Crystal, Symmetry, Theory, Remark, Result
orthorhombic Y2Ta5B4, "Fmmm, #69", ML-r2SCAN, -, imaginary part of the interband dielectric function at 1.5 eV 22.3
trigonal Sc6Ga3NiGe3Pd, "P-3m1, #164", ML-r2SCAN, -, atomic volume 18.1 Å³/atom
rhombohedral Sc2Bi4ZnAl, "R-3m, #166", ML-r2SCAN, -, reflection dip wavelength λ_dip 526 nm
I4/mmm In(001) on Pnma Sr2Sn(100), -, ML-r2SCAN+rVV10 with HSE06 band edges, this method failed a lab check, barrier height ΦBp 0.26 eV
TlMn2VF8, R-3, ML-r2SCAN+U, -, splitting between the top valence band and the next same-spin band 0.003 eV
tetragonal In5SnBi, "P4/mmm, #123", ML-r2SCAN, -, lowest Drude plasma frequency 6.75 eV
CaCo2Ge2, Pc, ML-r2SCAN, -, vibrational contribution to the free energy at 50 K 34.7 meV/atom
monoclinic Ta6Ni2CN, "P21/m, #11", ML-r2SCAN, -, largest intraband plasma frequency 3.16 eV